Estimated by a model fitted to DFT

compound & case & theory & remark & transition level above valence band (0/-1) [eV] \\
\hline
monoclinic HfO2 & complex of a Re_Hf substitution and titanium on the hafnium site & estimated HSE06 & shallow levels aren't counted & 3.9 \\